Rough figures, taken from calculations and perturbed at random

At the approximate HSE06 level, the Zn_In-V_In pair in c-In2O3 (remark: Zn_In–v_In(-4) may not be converged) shows a ε(-1/-4) referenced to the valence band edge of 2.39 eV.

At the approximate HSE06 level, P on Ge's site next to Y on Ge's site in quartz-type GeO2 (remark: the host may rearrange around P_Ge–Y_Ge(-2); at or just beyond a band edge in HSE06) shows a thermodynamic charge transition level (0/-2) from the valence band of 5.55 eV.

According to approximate HSE06, the first-neighbour pair formed by Al on the Sc sublattice and one Mg atom in place of a host Sc atom in bixbyite Sc2O3 (remark: the host may rearrange around Al_Sc–Mg_Sc(+1); the host may rearrange around Al_Sc–Mg_Sc(+2)) has a transition level for +2/+1 relative to the VBM of 0.31 eV.

According to approximate HSE06, B at a site normally held by C and the Mg_Si substitutional defect side by side in 4H-SiC (P63mc) (remark: B_C–Mg_Si can rearrange into a lower defect) has a thermodynamic charge transition level (-1/-2) from the valence band of 1.23 eV.

At the approximate HSE06 level, a nearest-neighbor pair of a V_Mg vacancy and the Mg vacancy in rock-salt MgO (remark: the host may rearrange around v_Mg–v_Mg(+1); a lower state of v_Mg–v_Mg(+1) may be missing; v_Mg–v_Mg(0) can rearrange into a lower defect; the host may rearrange around v_Mg–v_Mg(0)) shows a thermodynamic charge transition level (+1/0) from the valence band of 0.68 eV.

At the approximate HSE06 level, Mg occupying one B site directly beside Si occupying one B site in bulk hexagonal BN shows a ε(+1/0) − E_V of 1.33 eV.

According to approximate HSE06, interstitial F in monoclinic HfO2 (remark: F_i(+1) can rearrange into a lower defect; the host may rearrange around F_i(0); F_i can rearrange into a lower defect) has a transition level above valence band (+1/0) of 0.48 eV.

At the approximate HSE06 level, the N_Te-V_Zn complex in ZnTe (F-43m) (remark: N_Te–v_Zn(+2) can rearrange into a lower defect; the host may rearrange around N_Te–v_Zn(+2); N_Te–v_Zn(+1) can rearrange into a lower defect; the host may rearrange around N_Te–v_Zn(+1); N_Te–v_Zn can rearrange into a lower defect) shows a (+2/+1) level measured from the valence band maximum of -0.1 eV.

According to approximate HSE06, a Be atom occupying a C site in C (Fd-3m) has a transition level above valence band (0/-1) of 1.08 eV.

According to approximate HSE06, a nearest-neighbor pair of a vacancy on the Ge site and Sb substituting for Si in zinc-blende SiGe (an ordered alloy) (remark: Sb_Si–v_Ge(0) can rearrange into a lower defect; Sb_Si–v_Ge(-1) can rearrange into a lower defect; Sb_Si–v_Ge can rearrange into a lower defect) has a ε(0/-1) referenced to the valence band edge of 0.39 eV.

At the approximate HSE06 level, a missing Zn atom in zinc-blende ZnS (remark: the host may rearrange around v_Zn(+1)) shows a +1/0 level, VBM-referenced of 0.27 eV.

At the approximate HSE06 level, an extra, interstitial H atom paired with a H atom at an interstitial site in wurtzite BeO shows a transition level above valence band (0/-2) of 6.53 eV.

At the approximate HSE06 level, Cu occupying one Ga site with substitutional Se on the As site as its nearest neighbour in zinc-blende GaAs shows a transition level above valence band (0/-1) of 0.06 eV.

At the approximate HSE06 level, a nearest-neighbor pair of a missing N atom and Ga replacing an Al atom in wurtzite AlN shows a (+2/+1) level measured from the valence band maximum of 0.31 eV.

According to approximate HSE06, the As monovacancy paired with the Te_As substitutional defect at nearest-neighbour distance in zinc-blende AlAs (remark: Te_As–v_As can rearrange into a lower defect) has a +2/0 level relative to the VBM of 0.91 eV.

At the approximate HSE06 level, P on Si's site next to Y on Hf's site in HfSiO4 (I41/amd) shows a 0/-2 charge-state transition energy above the VBM of 6.27 eV.

At the approximate HSE06 level, Al on Si's site next to Ga on Si's site in alpha-quartz SiO2 (P3221) shows an energy of the 0/-1 transition above the valence band top of 1.16 eV.

According to approximate HSE06, the Sc_Ga-V_N complex in wurtzite GaN (P63mc) has a transition level above valence band (+3/+2) of -0.07 eV.

According to approximate HSE06, a complex of an Au_Si substitution and an extra, interstitial Fe atom in diamond cubic Si (Fd-3m) has a ε(0/-1) referenced to the valence band edge of 0.49 eV.

At the approximate HSE06 level, the V_O defect and the C_N substitutional defect on neighbouring sites in Si2N2O (Cmc21) shows a transition level above valence band (0/-1) of 2.34 eV.

According to approximate HSE06, Ga occupying one Cd site adjacent to Cl at a site normally held by Te in zinc-blende CdTe has a transition level above valence band (+2/0) of 0.93 eV.

At the approximate HSE06 level, F occupying one O site as a nearest neighbour of the Ge_Zr substitutional defect in monoclinic ZrO2 shows a transition level above valence band (+1/-1) of 3.7 eV.

According to approximate HSE06, Zr replacing a Si atom in β-Si3N4 (remark: some electrons of Zr_Si(-2) may be the host's own) has an energy of the -1/-2 transition above the valence band top of 4.59 eV.

At the approximate HSE06 level, F on O's site next to a vacancy of O in α-Al2O3 shows a 0/-1 ionization level above the VBM of 7.29 eV.

According to approximate HSE06, S replacing an O atom next to Zn replacing a Ga atom in beta-Ga2O3 (C2/m) has a transition level above valence band (+3/+1) of 1.69 eV.

At the approximate HSE06 level, substitutional Na on the Cu sublattice paired with interstitial H in Cu2O (Pn-3m) shows a transition level for +1/0 relative to the VBM of 0.82 eV.

According to approximate HSE06, Mg on Al's site next to Sr on La's site in rhombohedral LaAlO3 (R-3c) has a ε(0/-2) above the valence band maximum of 0.92 eV.

According to approximate HSE06, an extra O atom between lattice sites and O at an interstitial site on neighbouring sites in InGaZnO4 (P2/m) (an ordered alloy) (remark: O_i–O_i(-4) may not be converged; at or just beyond a band edge in HSE06) has a (-2/-4) level measured from the valence band maximum of 2.76 eV.

At the approximate HSE06 level, the Ge_La substitutional defect immediately neighbouring the N-on-O substitution in hexagonal La2O3 (remark: Ge_La–N_O(+5) may not be converged) shows a transition level above valence band (+5/+3) of 1.35 eV.

According to approximate HSE06, the Cl-on-S substitution directly beside an empty S lattice site in 2H-WS2 (P63/mmc) has a (0/-1) level measured from the valence band maximum of 1.46 eV.

At the approximate HSE06 level, an yttrium atom occupying a calcium site next to a vacant calcium site in fluorite CaF2 shows a transition level above valence band (0/-1) of 1.19 eV.

According to approximate HSE06, N on O's site next to a vacancy of O in ZrSiO4 (I41/amd) (remark: N_O–v_O(+4) may not be converged) has a +4/+3 charge-state transition energy above the VBM of 0.42 eV.